compound	symmetry	case	method	remark	result
Fm-3m LiI(100)/P-43m Cu3TaS4(110), fit 2	-	-	ML-r2SCAN+rVV10 with HSE06 band edges	-	valence band step from the substrate to the film -0.81 eV
Zr2Ni/O-terminated diamond(001) interface	-	-	ML-r2SCAN with HSE06 band edges	this method failed a lab check	n-SBH 3.09 eV
Ca3 Hf6 Sr3 Ti1 Zr15	P4/mmm	-	ML-r²SCAN	-	shear elastic modulus 28.5 GPa
non-crystalline gallium-silver-tellurium (23 at.% Ga, 5 at.% Ag and 72 at.% Te)	-	-	ML-r2SCAN+rVV10	a learned potential made the glass	formation energy -0.12 eV/atom
Sn(100) on top of ZrO2(−111) (baddeleyite structure)	-	-	ML-r2SCAN+rVV10 with HSE06 band edges	-	n-SBH 1.33 eV
Fm-3m ScAs(100) on top of P21/c HfO2(10-1)	-	-	ML-r2SCAN+rVV10 with HSE06 band edges	this method failed a lab check	n-SBH 1.95 eV
SrZnGa2S5	Pna21	-	ML-r²SCAN	-	electronic part of the relative permittivity at the r²SCAN level 5.12
Ga3 Ge4 S2	C2/m	-	ML-r²SCAN	-	predicted VBM–CBM gap 0.00 eV
MoN on β-Ga2O3(001)	-	-	ML-r²SCAN	-	interfacial energy σ -2.15 J/m2
K1 Li2 Rb1 Te2	P4mm	-	ML-r2SCAN+rVV10	-	predicted VBM–CBM gap 2.86 eV
I1 Mn1	F-43m	(1 0 0)-oriented surface	ML-r2SCAN+rVV10	-	E_vac − E_VBM 5.73 eV
PbRe/SiO2 interface	-	-	ML-r²SCAN	a learned potential made the glass	rigid work of separation 0.09 J/m2
R-3m NaLuS2(0001)/Fm-3m Yb(111) junction	-	-	ML-r2SCAN+rVV10	this method failed a lab check	ideal work of separation (W_sep) 0.62 J/m2
PtBi/β-Ga2O3(100) interface	-	-	ML-r2SCAN with HSE06 band edges	this method failed a lab check	n-SBH 0.54 eV
Ba2In7Ge	P-4m2	-	ML-r²SCAN	-	predicted VBM–CBM gap 0.00 eV
Cs3 Na1 Se1	Pm-3m	-	ML-r2SCAN+rVV10	-	bulk elastic modulus 8.6 GPa
ScRu/6H-SiC(000-1) interface	-	-	ML-r²SCAN	-	interfacial energy σ 1.13 J/m2
As3 Sc1	Im-3	(1 0 0)-oriented surface	ML-RPBE	-	E_ads of CH3 (RPBE) 0.80 eV
Pnnm FeP2(101)/Fd-3m Si(110), fit 2	-	-	ML-r2SCAN+rVV10 with HSE06 band edges	-	valence band step from the substrate to the film -0.41 eV
In1 Mo1 S6 Sn3	R3	-	ML-r2SCAN+rVV10	-	predicted VBM–CBM gap 0.43 eV
In3 Rb3 Se1 Sn3 Te8	P-4m2	(1 0 0)-oriented surface	ML-r2SCAN+rVV10	-	γ_surf 0.32 J/m2
Ba9 Bi3 N2 O2 Pt3 Sr9	P31m	(10-13)-oriented surface	ML-RPBE	-	E_ads of H2O (RPBE) -0.70 eV
Mg3 Po2 Se1	P-1	neutral v_Mg defect, Mg-rich	ML-r2SCAN+rVV10	-	ΔEf 2.60 eV
Co9 Ge2 Mn9	Ibam	-	ML-GGA-PBEsol	-	enthalpy of formation -0.03 eV/atom
ScAl3/AlGaN2(10-10) interface	-	-	ML-r2SCAN with HSE06 band edges	this method failed a lab check	n-SBH 1.51 eV
arsenene monolayer/NiSi2(111) interface	-	-	ML-r2SCAN+rVV10	-	unrelaxed W_sep 0.73 J/m2
At3 Hg1	C2	-	ML-r2SCAN+rVV10	-	electron band mass 0.40 m₀
double-layer ZrHfS4	-	-	ML-r2SCAN+rVV10	this method failed a lab check	work of adhesion (Wad) 0.274 J/m2
Li3Y4Mg4Ga5Pt	F-43m	-	ML-r²SCAN	-	predicted VBM–CBM gap 0.00 eV
Bi2 Ga3 In1 Li8 O17 Zn2	C2	(1 0 0)-oriented surface, from the bulk band edges	ML-r²SCAN	-	E_vac − E_VBM 6.26 eV
monolayer GaS on PdTe2	-	-	ML-r2SCAN+rVV10	-	unrelaxed W_sep 0.22 J/m2
As4 Ga2 Te3	P21/c	Sn_Ga defect	ML-HSE	further charges may be stable	(0/+) level relative to the valence band maximum 0.83 eV